Machine-learning estimates, not calculations

* tetragonal ZrO2, Lu atom at an interstitial site, q = +3: ML-estimated r2SCAN rate-limiting migration barrier 2.46 eV
* monoclinic HfO2 (space group P21/c), 1NN complex of one La atom in place of a host Hf atom with the Mo_Hf substitutional defect: ML-predicted HSE06 binding energy evaluated at the host's own trapped hole's level -0.06 eV
* alpha-Al2O3, complex of Na at an Al site and Zn in place of one Al atom: ML-predicted HSE06 energy gain upon Na_Al(0) + Zn_Al(-1) → Na_Al–Zn_Al(-1) 0.51 eV
* ZnS, Re in interstitial configuration carrying total charge +2, zinc-blende: surrogate HSE06 kinetic barrier to long-range diffusion 1.24 eV
* wurtzite GaN, Cd on Ga's site next to Ti on Ga's site: estimated HSE06 stabilization energy of the pair in Cd_Ga(-1) + Ti_Ga(+1) → Cd_Ga–Ti_Ga(0) 0.66 eV
* 4H-SiC, nearest-neighbor pair of a Zn_Si substitution and S in place of one C atom: ML-estimated HSE06 (remark: shallow levels aren't counted) +1/0 level relative to the VBM 0.14 eV
* β-Ga2O3, Al_Ga-Y_Ga pair: estimated HSE06 energy gain upon Al_Ga(0) + Y_Ga(0) → Al_Ga–Y_Ga(0) 0.04 eV
* rutile GeO2 (space group P42/mnm), first-neighbour pair formed by the Na_Ge substitutional defect and a single Ga atom replacing O: ML-HSE06 binding energy (positive if they attract) (Ga_O(+5) + Na_Ge(-1) → Ga_O–Na_Ge(+4)) 5.67 eV
* HfZrO4 (space group Pc), first-neighbour pair formed by Ta substituting for Hf and one Ta atom in place of a host Zr atom, an ordered alloy: ML-HSE06 binding energy at E_F = the host's own trapped hole's level 0.04 eV
* rutile TiO2, one Si atom in place of a host Ti atom directly beside the Ti vacancy: ML-predicted HSE06 (remark: shallow levels aren't counted) 0/-4 level relative to the VBM 1.06 eV
* α-quartz SiO2, Cu_i-O_i pair: estimated HSE06 defect-pair binding energy for Cu_i(+1) + O_i(-2) → Cu_i–O_i(-1) 3.06 eV
* silicon, Ag on Si's site next to Ag on Si's site: ML-HSE06 neutral binding energy 1.71 eV